Learned estimates of DFT results for materials that may not exist (not calculations)

We ran ML-r2SCAN meta-GGA on La$_{17}$Zr$_6$WO$_{36}$ (P1, #1) and found that its formation energy is -3.52 eV atom⁻¹.
When Mn3Ge9Pd4Rh12 (Pmmn) is calculated with ML-r2SCAN meta-GGA, the B$_0$ is 187 GPa.
We ran ML-r2SCAN meta-GGA on the Na$_5$NBr$_2$ (0001) surface (P6$_3$/m, #176) (from the bulk band edges) and found that its ionization potential is 3.64 eV.
We ran ML-HSE06 hybrid DFT on silicon tantalum oxynitride glass (Ta/(Si+Ta) = 0.3, N/(N+O) = 0.4) (remark: a learned potential made the glass) and found that its predicted bandgap energy with band tails included is 3.23 eV.
We ran ML-r2SCAN+rVV10 with HSE06 band edges on a film of InGaO$_3$(10$\bar{1}$2) (P6$_3$/mmc) on Ba$_2$ZnBi$_2$(011) (Ibam), coincidence cell 2 and found that its valence band offset of InGaO$_3$ with respect to Ba$_2$ZnBi$_2$ is -3.94 eV.
When amorphous Si0.9Ho0.1O1.95 on 4H-SiC is calculated with ML-r2SCAN with hybrid band edges (remark: a learned potential made the glass; this method failed a lab check; 4f levels left out), the conduction band offset (barrier for electrons) is 2.66 eV.
We ran ML-r2SCAN with HSE06's shift on B$_{0.43}$Si$_{0.38}$P$_{0.19}$O$_{1.88}$ glass (remark: a learned potential made the glass; this method failed a lab check) and found that its predicted Tauc gap energy E$_T$ is 7.86 eV.
When the (10-10) surface of BaZn3 (P63/mmc) is calculated with an ML model of the study of adsorption in HSE06+D4 (starting from r2SCAN's structures), the adsorption energy ΔE_H calculated with HSE06+D4 is -0.20 eV.
We ran ML-r2SCAN+rVV10 on Si$_{0.55}$B$_{0.27}$Zr$_{0.12}$Al$_{0.06}$O$_{1.84}$ glass (remark: a learned potential made the glass) and found that its mass density (ρ) is 2.49 g/cm3.
When the Ti$_9$Se$_4$As$_7$ (0001) surface (P$\bar{3}$m1, #164) is calculated with ML-r2SCAN meta-GGA, the surface energy is 0.09 J m⁻².
When an In(101) (I4/mmm)/Sr$_2$Ta$_2$O$_7$(010) (Cmcm) stack is calculated with ML-r2SCAN+rVV10 with HSE06 band edges (remark: this method failed a lab check), the barrier height Φ$_{Bn}$ is 0.27 eV.
When Sr$_{0.68}$Sc$_{0.32}$O$_{1.16}$ glass is calculated with ML-r2SCAN with HSE06's shift (remark: a learned potential made the glass; this method failed a lab check), the predicted Tauc gap energy E$_T$ is 4.44 eV.
We ran ML-r2SCAN meta-GGA on Sc$_2$Ni$_2$Hg (Cmmm, #65) and found that its formation energy is -0.48 eV atom⁻¹.
When La$_2$CoNi$_5$Ge$_4$ (R$\bar{3}$m, #166) is calculated with ML-r2SCAN meta-GGA, the formation energy is -0.52 eV atom⁻¹.
When Ta$_6$CoC$_4$ (Cmcm, #63) is calculated with ML-r2SCAN, quasi-harmonic to first order, the average linear CTE at 300 K (r2SCAN) is 5.2 ×10⁻⁶ K⁻¹.
We ran ML-r2SCAN+rVV10 on AgAlS$_2$(101) (I$\bar{4}$2d) with a ZrO$_2$(001) (P4$_2$/nmc) overlayer (remark: this method failed a lab check) and found that its ideal work of separation (W$_{sep}$) is 1.10 J m⁻².
We ran ML-r2SCAN+rVV10 on ScAlN$_2$(110) (Pmc2$_1$) [wurtzite (10-10)] with a GaGeTe(0001) (R$\bar{3}$m) overlayer (remark: this method failed a lab check) and found that its ideal work of separation (W$_{sep}$) is 0.46 J m⁻².
We ran ML-HSE06 + spin-orbit coupling on the junction between In$_{0.8125}$Ga$_{0.1875}$As$_{0.6875}$P$_{0.3125}$ and GaSb$_{0.875}$As$_{0.125}$ (substrate: In$_{0.5}$Al$_{0.5}$As(001)) (remark: this method failed a lab check) and found that its conduction band offset of GaAs$_{0.125}$Sb$_{0.875}$ with respect to In$_{0.8125}$Ga$_{0.1875}$As$_{0.6875}$P$_{0.3125}$ is 0.75 eV.
We ran ML-r2SCAN meta-GGA on Zn$_7$In$_3$B$_2$P$_3$O$_{22}$ (I$\bar{4}$, #82) and found that its B$_0$ is 156 GPa.
We ran ML-r2SCAN+rVV10 on Al$_{0.58}$Sc$_{0.33}$Ti$_{0.09}$O$_{1.55}$ glass (remark: a learned potential made the glass) and found that its mass density (ρ) is 3.44 g/cm3.
When R-3m Bi(0001) on P-4m2 AlGaAs2(100) [zincblende (110)], fit 3 is calculated with ML-r2SCAN+rVV10 (remark: this method failed a lab check), the ideal work of separation (W$_{sep}$) is 0.39 J m⁻².
We ran an ML model of the study of adsorption in HSE06 (starting from r2SCAN+rVV10's structures) on the KBiSe$_2$ (102) surface (P$\bar{1}$, #2) and found that its CO adsorption energy (HSE06) is -0.16 eV.
We ran ML-HSE06 + spin-orbit coupling on GaP0.3125Sb0.6875/Al0.875Ga0.125As on GaAs(001) (remark: this method failed a lab check) and found that its valence band offset of GaP$_{0.3125}$Sb$_{0.6875}$ with respect to Al$_{0.875}$Ga$_{0.125}$As is 1.29 eV.
We ran ML-r2SCAN meta-GGA on the Tb$_2$FeCo$_3$ (01$\bar{1}$8) surface (R$\bar{3}$m, #166) and found that its electron work function is 3.29 eV.
When the (100) surface of Ti7P8 (Fm-3m) is calculated with ML-r2SCAN meta-GGA, the E$_{ad}$ of H using r²SCAN is 0.11 eV.
When YIr$_2$PtF$_{15}$ (P2$_1$/c, #14) is calculated with ML-r2SCAN meta-GGA (remark: without LO-TO splitting), the highest-frequency Γ mode without LO–TO splitting is 689 1/cm.
We ran ML-r2SCAN+rVV10 on SiTe2 (I-42d) (remark: without LO-TO splitting) and found that its highest-frequency Γ mode without LO–TO splitting is 390 1/cm.
When BaWS4 (I41/acd) is calculated with ML-HSE06 hybrid DFT, the predicted E$_{gap}$ is 2.71 eV.
When amorphous Nb76Si22Ti2 oxide is calculated with ML-r2SCAN with HSE06's shift (remark: a learned potential made the glass; this method failed a lab check), the predicted Tauc gap energy E$_T$ is 4.28 eV.
We ran ML-r2SCAN+U on MoAs$_4$WO$_{14}$ (C2/m, #12) and found that its shear modulus G is 36.1 GPa.
When Ca$_3$Cu$_4$Sn$_4$ (Immm, #71) is calculated with ML-r2SCAN, from the Fermi surface, the average plasma frequency is 4.07 eV.
We ran ML-r2SCAN+U on Sr$_3$MnSb$_2$O$_9$ (Cmmm, #65) (remark: without LO-TO splitting) and found that its highest-frequency Γ mode without LO–TO splitting is 771 1/cm.